Neural-network predictions for materials that may not exist.

monolayer α-In2Se3 (octahedral In down) on NbC(100) / ML-r2SCAN+rVV10 / unrelaxed W_sep: 0.87 J/m2
ML tin monosulfide contacted by cobalt disilicide (111) / ML-r2SCAN+rVV10 / unrelaxed W_sep: 0.79 J/m2
ML platinum disulfide contacted by CuZn(110) / ML-r2SCAN+rVV10 / unrelaxed W_sep: 0.99 J/m2
ML zirconium diselenide contacted by nickel(111) / ML-r2SCAN+rVV10 / unrelaxed W_sep: 1.33 J/m2